Estimated by a model fitted to DFT

At the ML-predicted HSE06 level, Cl on O's site next to Mg on In's site in c-In2O3 shows an association energy for Cl_O(+1) + Mg_In(0) → Cl_O–Mg_In(+1) of 0.42 eV.
According to ML-predicted HSE06, B on Si's site next to Sb on Ge's site in SiGe, ordered as zinc blende (the real alloy is random) has a binding energy (Fermi level at mid-gap) of 0.51 eV.
At the surrogate HSE06 level, the nearest-neighbour pair of the Ga interstitial and the H interstitial in wurtzite GaN shows a charge-neutral pair binding energy of 2.5 eV.
According to surrogate HSE06, the 1NN complex of La at a site normally held by Zr with S substituting for O in m-ZrO2 has a binding energy with the Fermi level at mid-gap of 0.35 eV.
According to ML-estimated HSE06, the S_O-V_Sn complex in rutile SnO2 has a reaction energy gain for S_O(0) + v_Sn(-1) → S_O–v_Sn(-1) of 3.92 eV.
At the estimated HSE06 level, a La atom occupying a Hf site next to Se at an O site in monoclinic HfO2 shows a binding energy (positive if they attract) (between neutral defects) of 1.62 eV.
According to ML-predicted HSE06, a vacancy left by a missing In atom directly beside one Ge atom in place of a host In atom in crystalline InGaZnO4, with Ga and Zn ordered in rows has a binding energy at E_F = the conduction band's bottom of 1.3 eV.
At the ML-estimated HSE06 level, Ca on Al's site next to P on Al's site in sapphire (Al2O3) shows a binding energy (positive if they attract) (Ca_Al(-1) + P_Al(0) → Ca_Al–P_Al(-1)) of 0.36 eV.